Values estimated by a neural network (not simulated directly)

Calculations on BeAl2S4 [Pc, No. 7] with ML-DFT (r2SCAN) yield a static permittivity of 7.3. With ML-DFT (r2SCAN), we obtain for Ce3ZrRu6Rh10 [I4/mmm, No. 139] an estimated band gap of 0.00 eV. With ML-r²SCAN+rVV10, we obtain for SrLa2Bi9 [P4/mmm, No. 123] an estimated band gap of 0.00 eV. With ML-r²SCAN+rVV10 with HSE06 band edges, we obtain for Rh(001) on BAs(110) (zinc blende structure) an electron barrier of 1.60 eV. With ML-DFT (r2SCAN), we obtain for the (210) facet of MoAl2 [Fd-3m, No. 227] a work function of 4.34 eV. With ML-DFT (r2SCAN), we obtain for Sr2NdMg3Cu3S8 [P-1, No. 2] a static permittivity of 15.2. Calculations on Sb on Sn's site in Bi3GaSn2O8 [C2/m] with ML-r²SCAN+rVV10 with HSE06 band edges (remark: further charges may be stable) yield a transition level above valence band (+1/0) of 1.66 eV. With ML-r²SCAN+rVV10, we obtain for Rh (111) deposited on TiO2-terminated BaTiO3 (001) (cubic perovskite type) (remark: this method failed a lab check) a work of separation of 1.86 J/m². Calculations on Cu3Au(111) on LiF(001) (rock salt structure) with ML-r²SCAN+rVV10 with HSE06 band edges yield an electron barrier of 6.42 eV. With ML-hybrid DFT (HSE06), we obtain for Bi2WO5(O2) [Pca21, No. 29] an electronic permittivity of 5.39. With ML-r²SCAN+rVV10 with HSE06 band edges, we obtain for single-layer phosphorene on a Tl (0001) electrode (remark: this method failed a lab check) an electron barrier of 0.29 eV. With an ML model of the study of a defect (r²SCAN, against HSE06's band edges), we obtain for the hydrogen interstitial in Ba2Si5N8 [Pmn21, No. 31] (remark: further charges may be stable) a defect's formation energy in mid-gap, under the growth that favours it of 1.32 eV. Calculations on Ba7Sc2In2 [Cmmm] with ML-DFT (r2SCAN) yield an energy of formation of -0.14 eV/atom. With ML-G0W0 with spin-orbit coupling, we obtain for CsIn2Sb9Se9S5 [P-4m2] an estimated band gap of 1.16 eV. With ML-r²SCAN+rVV10 with HSE06 band edges, we obtain for P21/m HfSe3(001) on Cmcm Al2TiO5(010) a valence offset (film less substrate) of 3.23 eV. Calculations on the (11-2) facet of La5As4Se [C2/m, No. 12] with ML-r²SCAN+rVV10 yield a surface energy of 0.77 J/m2. Calculations on Sr migration by the vacancy mechanism in SrPt4Ge12 [Im-3] (path: the easiest) with ML-r²SCAN on a learned potential's paths yield a migration barrier of 3.69 eV. With ML-DFT (r2SCAN), we obtain for the (10-12) surface of LiAl11O17 [P63/mmc] an ionization energy of 5.49 eV. With ML-DFT (r2SCAN), we obtain for Ni3VTe4 [P-43m, No. 215] an energy of formation of -0.27 eV/atom. With ML-r²SCAN+D3, we obtain for amorphous Ge12As11Sb77 (remark: a learned potential made the glass) a formation energy of 0.01 eV/atom. Calculations on cadmium pyroantimonate [P21, No. 4] with ML-r²SCAN+D4 (remark: without LO-TO splitting) yield a top optical phonon of 792 cm-1. Calculations on amorphous Zr44Fe39Al17 oxide with ML-r²SCAN with HSE06's shift (remark: a learned potential made the glass; this method failed a lab check) yield an estimated Tauc gap of 4.31 eV. With an ML model of a dielectric-dependent hybrid + spin-orbit coupling, we obtain for a NaNbO3/PbSnxTi1−xO3 (x = 0.25) heterostructure (substrate: Ba0.5Sr0.5TiO3(001)) (remark: this method failed a lab check) an electron barrier from the first layer into the second of 0.23 eV. With ML-DFT (r2SCAN), we obtain for ScZr2N3 [P63mc, No. 186] a plasma energy in r2SCAN of 2.42 eV. Calculations on a-GeAsTe (atomic ratio Ge:As:Te = 39:47:14) with ML-r²SCAN+rVV10 (remark: a learned potential made the glass) yield a Young's modulus of 40.8 GPa. With ML-DFT (r2SCAN), we obtain for a-La16Hf8.2Al7.4Si5.6O62.8 (remark: a learned potential made the glass) a static dielectric constant of 17.1. With ML-r²SCAN+rVV10, we obtain for amorphous Y62Al31Sc7 oxynitride with 65% N (remark: a learned potential made the glass) a formation energy of -2.27 eV/atom. Calculations on amorphous Al67As29La4 oxynitride with 32% N with ML-hybrid DFT (HSE06) (remark: a learned potential made the glass) yield an estimated gap with tail states of 3.79 eV. With ML-DFT (r2SCAN), we obtain for the (001) facet of Ni2Pd2Pt5 [I4/mmm, No. 139] a work function of 5.09 eV. Calculations on a-GeSeS (atomic ratio Ge:Se:S = 21:46:33) with ML-r²SCAN with HSE06's shift (remark: a learned potential made the glass; this method failed a lab check) yield an estimated Tauc gap of 1.97 eV. Calculations on MoPt2O4 [C2/m, No. 12] with ML-hybrid DFT (HSE06) yield an estimated band gap of 0.00 eV. Calculations on strontium tantalum oxynitride [P-1, No. 2] with ML-DFT (r2SCAN) yield a static permittivity of 42.7.